Machine-learning estimates for materials that may not exist (not calculations):

| compound | space group | system | functional | remark | result |
|---|---|---|---|---|---|
| interface of InGaP (18.75% In) with In₀.₁₂₅Al₀.₈₇₅P₀.₉₃₇₅Sb₀.₀₆₂₅ on Al₀.₁₂₅Ga₀.₈₇₅P(001) | - | - | ML-HSE06+SOC | this method failed a lab check | electron barrier from the first layer into the second -0.5 eV |
| interface of InAsSb (6.25% Sb) with In₀.₂₅Al₀.₇₅As₀.₇₅Sb₀.₂₅ on GaSb(001) | - | - | ML-HSE06+SOC | this method failed a lab check | electron barrier from the first layer into the second 1.0 eV |
| Sb | R3̄m | dilute Mn impurity | ML-r2SCAN+rVV10 | - | heat of solution from its element 0.6 eV |
| La1 O3 Sr1 | P2₁/c | V_Sr migration, ion charge: 2, path: the easiest | ML-r2SCAN on a learned potential's paths | - | migration barrier 1.5 eV |
| F44 Ir1 Pa3 Sr8 | P1 | - | ML-r2SCAN meta-GGA | - | mean electron effective mass 33 electron masses |
| phosphorus-tellurium-sulfur glass (58 at.% P, 25 at.% Te and 17 at.% S) | - | - | ML-r2SCAN+rVV10 | a learned potential made the glass | Young's modulus 21 GPa |
| niobium in gold at 600 K | - | - | ML-r2SCAN meta-GGA | - | free energy of segregation to grain boundaries -0.2 eV |
| interface between HfW and a-HfO₂ | - | - | ML-r2SCAN meta-GGA | a learned potential made the glass; this method failed a lab check | effective work function 3.5 eV |
| Ge1 Hg2 Sb4 Si1(123) surface | I4̄ | - | ML-r2SCAN+rVV10 | - | surface energy 0.6 J/m² |
| interface of SrGeO₃ with NaNbO₃ on K₀.₅Ag₀.₅Ta₀.₇₅Sb₀.₂₅O₃(001) | - | - | an ML model of a dielectric-dependent hybrid+SOC | this method failed a lab check | electron barrier from the first layer into the second 0.9 eV |
| WO₃(010)/RuAl(110) interface | - | - | ML-r2SCAN+rVV10 | this method failed a lab check | work of separation 1.0 J/m² |
| ScPd₂Ga deposited on N-terminated diamond(111) | - | - | ML-r2SCAN meta-GGA | - | interface energy 4.2 J/m² |